BaSr2Np3N8 (space group R3m) by ML-r2SCAN meta-GGA -> average lattice thermal conductivity κ$_L$ at room temperature without isotope scattering (Boltzmann transport equation, r2SCAN) 4.3 W/mK
Be2SiS4 (space group P21), temperature: 300 by ML-r2SCAN meta-GGA -> average lattice thermal conductivity κ$_L$ at room temperature without isotope scattering (Boltzmann transport equation, r2SCAN) 23.3 W/mK
KBeSb (space group P6$_3$/mmc), at T = 300 K by ML-r2SCAN meta-GGA -> isotopically pure lattice thermal conductivity 8.7 W/mK
La$_2$Hf$_2$O$_5$S$_2$ (space group I4/mmm), at T = 300 K by ML-r2SCAN meta-GGA -> isotopically pure lattice thermal conductivity 8.9 W/mK
YSiS3 (space group R-3), at 300 K by ML-r2SCAN meta-GGA -> isotopically pure lattice thermal conductivity 5.9 W/mK
YNaTe$_2$ (space group P3m1), temperature: 300 by ML-r2SCAN meta-GGA -> average lattice thermal conductivity κ$_L$ at room temperature without isotope scattering (Boltzmann transport equation, r2SCAN) 1.99 W/mK
Ba$_2$BiAlSe$_5$ (space group R3m) by ML-r2SCAN meta-GGA -> average lattice thermal conductivity κ$_L$ at room temperature without isotope scattering (Boltzmann transport equation, r2SCAN) 0.84 W/mK
Pd$_2$Y$_2$O$_7$ (space group P1), at T = 300 K by ML-r2SCAN meta-GGA -> isotopically pure lattice thermal conductivity 7.8 W/mK
C$_5$H$_5$BrN$_2$ (space group P2$_1$/c), temperature: 300 by ML-r2SCAN+rVV10 -> average lattice thermal conductivity κ$_L$ at room temperature without isotope scattering (Boltzmann transport equation, r2SCAN) 1.33 W/mK
NaCeMnWO$_6$ (space group R3m), at T = 300 K by ML-r2SCAN+U -> isotopically pure lattice thermal conductivity 2.24 W/mK
TiNiSn (space group F$\bar{4}$3m), at T = 300 K by ML-r2SCAN meta-GGA -> isotopically pure lattice thermal conductivity 19.1 W/mK
Zn(AsF$_6$)$_2$ (space group P$\bar{1}$), at T = 300 K by ML-r2SCAN+rVV10 -> isotopically pure lattice thermal conductivity 1.62 W/mK
DySF (space group P4/nmm), at T = 300 K by ML-r2SCAN meta-GGA -> isotopically pure lattice thermal conductivity 5.3 W/mK
Be$_4$Ge$_2$H$_6$O$_{11}$ (space group Pc), at T = 300 K by ML-r2SCAN meta-GGA -> isotopically pure lattice thermal conductivity 7.8 W/mK
ErBeGeF (space group P3m1) by ML-r2SCAN+rVV10 -> average lattice thermal conductivity κ$_L$ at room temperature without isotope scattering (Boltzmann transport equation, r2SCAN) 7.5 W/mK
KIn(TeO3)BrCl (space group P-1), temperature: 300 by ML-r2SCAN meta-GGA -> average lattice thermal conductivity κ$_L$ at room temperature without isotope scattering (Boltzmann transport equation, r2SCAN) 0.74 W/mK